Rough figures, taken from calculations and perturbed at random

Within approximate HSE06, an empty O lattice site paired with a single Si atom replacing Hf at nearest-neighbour distance in monoclinic HfO2 (remark: some electrons of Si_Hf–v_O(-4) may be the host's own; some electrons of Si_Hf(-2) may be the host's own) is found to have a binding energy for Si_Hf(-2) + v_O(-2) → Si_Hf–v_O(-4) of 1.3 eV.